Estimated by a model fitted to DFT

When P63/mmc Ta4AlC3(0001) on I41/amd MoB(001) is calculated with surrogate r2SCAN+rVV10, the work of interfacial separation is 5.46 J m-2.

We ran surrogate r2SCAN+rVV10 on Ti(0001)/Ti-terminated 211 MAX-type Ti2AlC(0001) (remark: this method has passed no lab check, and failed one on pairs that react) and found that its work of separation (WoS) is 4.25 J m-2.

When Fddd SrN6(001) on Pm-3m BaSnO3(100) is calculated with surrogate r2SCAN+rVV10, the work of interfacial separation is 0.62 J m-2.

When P63/mmc NiSb(10-11) on P-6m2 ZrTe(10-10) is calculated with surrogate r2SCAN+rVV10, the work of interfacial separation is 1.17 J m-2.

We ran surrogate r2SCAN+rVV10 on Fm-3m Rh(100) on P63mc InN(11-20) (remark: this method failed a lab check: work of separation) and found that its work of interfacial separation is 2.85 J m-2.

We ran surrogate r2SCAN+rVV10 on P2/c MgWO4(110) on P2/c ScTaO4(110) and found that its work of interfacial separation is 1.72 J m-2.